Surrogate-model predictions for known or invented materials (not first-principles results):

formula	method	W_ad (unrelaxed) [J m-2]
1L-BiOBr/Al(111)	ML-r2SCAN+rVV10	0.29
monolayer SnS on RuO2(110)	ML-r2SCAN+rVV10	1.90